crystal & space group & system & method & result \\
\hline
LiTlSBr6 & P-31c & - & ML-r2SCAN+rVV10 & valence-band hole effective mass 1.4 m_e \\
LaYTaMo2Ir & No. 164 & - & ML-DFT-r2SCAN & estimated band gap 0.0 eV \\
CaSn4Se5 & R-3m & - & ML-r2SCAN+rVV10 & estimated band gap 0.1 eV \\
Sr3Mg2Ag3Sn2 & No. 2 & (1-10) slab & ML-RPBE & OH adsorption energy (RPBE) -1.7 eV \\